Surrogate-model predictions

Crystal, Functional, Remark, Work of separation [J/m²]
Nb3Sn(100) deposited on K2Se3(010), ML-estimated r2SCAN+rVV10, this method failed a lab check: work of separation, 2.82
RuO2(100) deposited on AgCoO2(0001), ML-estimated r2SCAN+rVV10, this method failed a lab check: work of separation, 1.36